Surrogate-model predictions

ML-estimated r2SCAN run on GeO2, +2 state of interstitial Be, rutile finished: rate-limiting migration barrier = 0.66 eV
ML-HSE06 run on baddeleyite-type HfO2, interstitial iron atom complexed with an interstitial vanadium atom finished: E_bind for Fe_i^{+1} + vanadium_i^{+1} -> (Fe_i–vanadium_i)^{+2} (energy released on pairing) = 0.27 eV
ML-predicted HSE06 run on zinc-blende GaAs (space group F-43m), missing gallium atom paired with a chromium atom at an interstitial site finished: neutral-state association energy = 2.67 eV
surrogate HSE06 run on 3C-SiC, P_Si substitutional defect next to Cl at a site normally held by C (remark: shallow levels aren't counted) finished: thermodynamic charge transition level (+3/+2) from the valence band = 0.47 eV